ML-r²SCAN gives Ta₂PdN [P6₃/mmc, #194] a K0 of 254 GPa.
ML-r2SCAN+rVV10 gives SbAsPtS3 [Cm] a K0 of 42 GPa.
ML-r²SCAN predicts that ErMgPt₂Al₂ [P-3m1, #164] has a K0 of 117 GPa.
ML-r²SCAN predicts that Co₂TiTe₄ [C2/m, #12] has a K0 of 59 GPa.
ML-r²SCAN predicts that Cu₅SiAsS₇ [P2₁, #4] has a K0 of 81 GPa.
ML-r²SCAN gives BaFeGeP₂ [I-4m2, #119] a K0 of 57 GPa.
ML-r²SCAN gives PrCuP [P6₃/mmc, #194] a K0 of 102 GPa.
ML-r²SCAN gives ThNiPt [I4₁md, #109] a K0 of 143 GPa.
ML-GGA-PBEsol gives Mg₈Al₃AgHg₂ [Fm-3m, #225] a K0 of 54 GPa.
ML-r²SCAN gives Hf₂Ni₉F [R3m, #160] a K0 of 197 GPa.
ML-r²SCAN predicts that PdNa₂Ni₅ [I4/mmm, #139] has a K0 of 83 GPa.
ML-r²SCAN gives Zr3Ti2Ga3 [P63/mcm] a K0 of 117 GPa.
ML-r²SCAN predicts that Sr₄Ti₃O₁₀ [I4/mmm, #139] has a K0 of 165 GPa.
ML-r²SCAN gives BaTa₂O₃(PO₄)₂ [C2/c, #15] a K0 of 79 GPa.
ML-r²SCAN predicts that YCa₂SnN [P4/mmm, #123] has a K0 of 72 GPa.
ML-r²SCAN gives Co₄Ni₃Al [R-3m, #166] a K0 of 201 GPa.
ML-r²SCAN predicts that K₃Li₃Y₂BeO₇ [P6₃mc, #186] has a K0 of 86 GPa.
ML-r²SCAN gives Sr₃Ce₄Sc₃SnN₉ [P2₁/m, #11] a K0 of 101 GPa.
ML-r²SCAN gives VTiRuGa [F-43m, #216] a K0 of 186 GPa.
ML-r²SCAN gives LaAgMn [P-62m] a K0 of 58 GPa.
ML-r²SCAN gives KAg₂₃S₈F₈ [P1, #1] a K0 of 50 GPa.
ML-r2SCAN+rVV10 predicts that HoNb₂ [P-3m1, #164] has a K0 of 101 GPa.
ML-r²SCAN gives LiTa₂₇O₂₇ [P4/mmm, #123] a K0 of 277 GPa.
ML-r²SCAN gives NbMoNiP3 [C2/m] a K0 of 190 GPa.
ML-r²SCAN gives CoGa₂Se₄ [P-3m1, #164] a K0 of 30 GPa.
ML-r2SCAN+D4 gives Ca₂Zn₂Ga₅Pd₃ [Imma, #74] a K0 of 91 GPa.
ML-r²SCAN predicts that Mg₃CrAs₄ [Pmn2₁, #31] has a K0 of 55 GPa.
ML-r²SCAN predicts that GdPaZr6O16 [P1] has a K0 of 187 GPa.
ML-r²SCAN predicts that Re₁₂Mo₃Pd₃C₁₁ [R-3m, #166] has a K0 of 347 GPa.
ML-r²SCAN predicts that Al₂Zn₂AsWN₇ [Pc, #7] has a K0 of 181 GPa.
ML-r²SCAN gives U2Au2Pb [P4/mbm] a K0 of 85 GPa.
ML-r²SCAN gives Fe₃GaB₄ [Pmmm, #47] a K0 of 204 GPa.